# ML estimates (not calculations)

Task: estimate the ML-r2SCAN result for rhombohedral Cs2CeTe3O12 (#166).
Answer: predicted Eg 2.1 eV

Task: estimate the ML-r²SCAN+rVV10 result for Rb2KEuCl6 (Fm-3m).
Answer: predicted Eg 0.5 eV